a-Al12.4B12.8Hf9.8Si2.6O62.5 by ML-r²SCAN with HSE06's shift (remark: a learned potential made the glass; this method failed a lab check) → refractive index n at λ = 633 nm 1.736